| Formula | Space group | Theory | Hydrostatic pressure coefficient of the energy gap [meV/GPa] |
|---|---|---|---|
| Ca₅MnO₆ | C2/m | ML-r2SCAN+U | -33 |
| SrGa₄Sb₂O₁₂ | I4/m | ML-DFT (r2SCAN) | 55 |
| TlVP₂O₇ | P2₁/c | ML-r2SCAN+U | -3 |
| AgPSe3F6 | C2/m | ML-r2SCAN+rVV10 | -18 |
| GeTe₂ (germanium ditelluride) | P2₁/c | ML-r2SCAN+rVV10 | -206 |
| SrRuVO₆ | P312 | ML-DFT (r2SCAN) | -5 |
| Hf₁₄ZrNbO₃₂ | P-1 | ML-DFT (r2SCAN) | -7 |
| CsPdHfF7 | Pnna | ML-DFT (r2SCAN) | -5 |
| ordered LiTe₀.₁₂₅S₀.₈₇₅ | F-43m | ML-DFT (r2SCAN) | 0 |
| C₆H₄CuSbO₂ | P-1 | ML-r2SCAN+rVV10 | -103 |
| LiEuPS4 | I41/acd | ML-DFT (r2SCAN) | -29 |
| Ba2OSe | Cm | ML-DFT (r2SCAN) | -27 |
| YCuO₃ | R-3c | ML-r2SCAN+U | -1 |
| Cs₂KAl₆Ga₃Br₂₄ | Pna2₁ | ML-r2SCAN+rVV10 | -85 |
| Gd₄Mg₆Ti₂VN₄O₁₁ | Cc | ML-DFT (r2SCAN) | -9 |
| Ba₄MgZnTe₆Se₂₄ | P1 | ML-r2SCAN+U | -55 |